Properties predicted by machine learning for real and hypothetical materials

When the In₂Th(110) surface (I4₁/amd, No. 141) is calculated with ML-r²SCAN, the electron work function is 3.94 eV.

When the (211) surface of Sc2AgAs2 (P4/mbm) is calculated with ML-PBEsol, the electron work function is 4.07 eV.

We ran ML-r2SCAN+rVV10 on the ZnRuLiSb(331) surface (F-43m, No. 216) and found that its electron work function is 3.85 eV.

We ran ML-r²SCAN on the (01-12) surface of V2LaO2 (P-3m1) and found that its electron work function is 2.49 eV.

When the (110) surface of TmPt4In (F-43m) is calculated with ML-r²SCAN, the electron work function is 4.32 eV.

When the (001) surface of BaCu9Ge4 (I4/mcm) is calculated with ML-r²SCAN, the electron work function is 2.85 eV.

When the HfYGe₄(110) surface (Amm2, No. 38) is calculated with ML-r²SCAN, the electron work function is 4.15 eV.

When the (221) surface of V2AgMn (Fm-3m) is calculated with ML-r2SCAN+rVV10, the electron work function is 4.04 eV.